Machine-learning estimates

Compound, Space group, Theory, Intrinsic resistivity at 300 K [micro-ohm cm]
tetragonal VNi₆Ge, P4/mmm, ML-PBEsol, 33.1